Approximate values from a learned model for known or invented materials (not simulated directly)

When In8Mo3WN16 (Imma) is calculated with ML-HSEsol, the static permittivity is 35. We ran ML-r2SCAN+rVV10 on Ge-Ti-Ca-Nb-O glass (cation ratio Ge:Ti:Ca:Nb = 42:32:15:11) (remark: a learned potential made the glass) and found that its formation energy is -2.6 eV/atom. We ran an ML model of the study of a defect (r2SCAN, against HSE06's band edges) on the point defect N_i in AsB3P2 (Cmc2_1) (remark: further charges may be stable) and found that its defect's formation energy in mid-gap, under the growth that favours it is 5.0 eV. We ran ML-r2SCAN with HSE06 band edges on the point defect O_Sb in BrF3RbSb (P-1) (in the growth that favours it most) (remark: further charges may be stable) and found that its formation energy with Fermi level in mid gap is 2.1 eV. When the Ga2Mg2O5 (10-12) surface (P-3m1) (from the bulk band edges) is calculated with ML-hybrid DFT (HSE06), the ionization energy is 7.0 eV. We ran ML-DFT (r2SCAN) on HfIrSb (F-43m) and found that its bulk modulus is 169 GPa. When single-layer GeS on a Pt (100) electrode is calculated with ML-r2SCAN+rVV10, the unrelaxed work of separation is 3.1 J/m². We ran ML-HSE06 + SOC on an In0.1875Ga0.8125Sb/Al0.625Ga0.375Sb heterostructure, (110) orientation, at the in-plane lattice constant of InAs (remark: this method failed a lab check) and found that its hole barrier from the first layer into the second is 0.3 eV. When FeNaNiO5Sn (Pmn2_1) is calculated with ML-r2SCAN+U, the predicted band gap is 1.9 eV. We ran ML-r2SCAN+U on MnMoO4 (I41md) (at 300 K) and found that its isotopically pure lattice thermal conductivity is 6 W/(m K). We ran ML-r2SCAN+rVV10 with HSE06 band edges on the Pb (111)/CeO2 (111) contact (remark: this method failed a lab check) and found that its electron barrier is 0.8 eV. When C32H36P2O4W2 (P-1) is calculated with ML-r2SCAN+rVV10, the mean electron mass is 8 m_e. When the point defect P_O in Au2O11Se4 (C2/c) is calculated with ML-DD-RSH-CAM (remark: further charges may be stable), the transition level above valence band (+1/0) is 2.4 eV. When the interface between CuAu (101) and B-type pentoxide-structured Nb2O5 (110) is calculated with ML-r2SCAN+rVV10 with HSE06 band edges, the electron barrier is 1.4 eV. We ran ML-DFT (r2SCAN) on the Hg_Li–Li_Hg double antisite in Er3Hg2Li (Cmmm) (charge: 0) and found that its energy to exchange two nearby atoms is 0.0 eV. We ran ML-DFT (r2SCAN) on Y2PdAl6 (P-3m1) and found that its plasma frequency is 4.0 eV.